Predictions of a model fitted to DFT for real and hypothetical materials (not first-principles results)

When SiO₂ with a BaMo metal gate is calculated with ML-r²SCAN (remark: a learned potential made the glass), the unrelaxed work of separation is 2.46 J m⁻².

When ZrO₂ with a RhTl metal gate is calculated with ML-r²SCAN (remark: a learned potential made the glass), the unrelaxed work of separation is 0.32 J m⁻².

When ZrO₂ with an AlCa metal gate, with 7 interfacial O atoms per nm² is calculated with ML-r²SCAN (remark: a learned potential made the glass), the unrelaxed work of separation is 3.18 J m⁻².

We ran ML-r²SCAN on Al₂O₃ with a HfTl metal gate, with 7 interfacial O atoms per nm² (remark: a learned potential made the glass) and found that its unrelaxed work of separation is 2.87 J m⁻².

We ran ML-r²SCAN on largely disordered CaOs on amorphous ZrO2 (remark: a learned potential made the glass) and found that its unrelaxed work of separation is 4.12 J m⁻².

When CaCd on amorphous ZrO2 with 2 O/nm² between them is calculated with ML-r²SCAN (remark: a learned potential made the glass), the unrelaxed work of separation is 3.26 J m⁻².

We ran ML-r²SCAN on largely disordered Hf3Ag on amorphous ZrO2 (remark: a learned potential made the glass) and found that its unrelaxed work of separation is 4.37 J m⁻².

When HfO₂ with a largely disordered RuSc metal gate is calculated with ML-r²SCAN (remark: a learned potential made the glass), the unrelaxed work of separation is 4.42 J m⁻².

We ran ML-r²SCAN on Hf3Au on amorphous ZrO2 (remark: a learned potential made the glass) and found that its unrelaxed work of separation is 4.03 J m⁻².

When Al₂O₃ with a largely disordered AlY metal gate, with 2 interfacial O atoms per nm² is calculated with ML-r²SCAN (remark: a learned potential made the glass), the unrelaxed work of separation is 3.17 J m⁻².

We ran ML-r²SCAN on Ru3W on amorphous Al2O3 (remark: a learned potential made the glass) and found that its unrelaxed work of separation is 1.74 J m⁻².

We ran ML-r²SCAN on crystalline NbPt on amorphous ZrO2 (remark: a learned potential made the glass) and found that its unrelaxed work of separation is 3.64 J m⁻².

When HfO₂ with a crystalline Zr₃YC₄ metal gate is calculated with ML-r²SCAN (remark: a learned potential made the glass), the unrelaxed work of separation is 3.45 J m⁻².

We ran ML-r²SCAN on ZrO₂ with a crystalline Hf₃TlN₄ metal gate (remark: a learned potential made the glass) and found that its unrelaxed work of separation is 2.12 J m⁻².

When Al₂O₃ with a largely disordered BaZr metal gate is calculated with ML-r²SCAN (remark: a learned potential made the glass), the unrelaxed work of separation is 2.95 J m⁻².

We ran ML-r²SCAN on ZrO₂ with a Zn₃Mo metal gate (remark: a learned potential made the glass) and found that its unrelaxed work of separation is 1.05 J m⁻².